Machine-learning estimates, not calculations

film of Sr3V2O8(0001) (R-3m) on SnO2(101) (P42/mnm)
functional: estimated r2SCAN+rVV10
work of separation: 1.15 J/m²

film of RhTe(10-11) (P63/mmc) on GdNbO4(010) (C2/c)
functional: estimated r2SCAN+rVV10
remark: this method failed a lab check: work of separation
work of separation: 0.57 J/m²

film of NbO(110) (Pm-3m) on LaInO3(100) (Pnma)
functional: estimated r2SCAN+rVV10
remark: this method failed a lab check: work of separation
work of separation: 2.15 J/m²

Ir(001) on a ZrSi(111) substrate
functional: estimated r2SCAN+rVV10
remark: this method has passed no lab check, and failed one on pairs that react
work of separation: 5.02 J/m²

R-3 Ba2BiSbO6(0001) on 4H SiC(0001)A
functional: estimated r2SCAN+rVV10
work of separation: 2.41 J/m²

film of TiSi(001) (Pnma) on Hf2S(10-10) (P63/mmc)
functional: estimated r2SCAN+rVV10
work of separation: 2.25 J/m²

film of Fe3Si(100) (Fm-3m) on KO(111) (Cmce)
functional: estimated r2SCAN+rVV10
remark: this method failed a lab check: work of separation
work of separation: 0.42 J/m²

film of TaN(100) (Fm-3m) on PdCoO2(01-15) (R-3m)
functional: estimated r2SCAN+rVV10
work of separation: 3 J/m²

film of ZrMo2(110) (Fd-3m) on Dy2O3(110) (Ia-3)
functional: estimated r2SCAN+rVV10
remark: this method failed a lab check: work of separation
work of separation: 2.29 J/m²

Sr(001) on a Sc2Si2O7(110) substrate
functional: estimated r2SCAN+rVV10
remark: this method failed a lab check: a work of adhesion's change between two substrates
work of separation: 0.71 J/m²

film of WN(10-10) (P-6m2) on YSi2(101) (I41/amd)
functional: estimated r2SCAN+rVV10
work of separation: 1.57 J/m²

film of ZnCr2O4(100) (Fd-3m) on Al2O3(100) (C2/m)
functional: estimated r2SCAN+rVV10
work of separation: 1.22 J/m²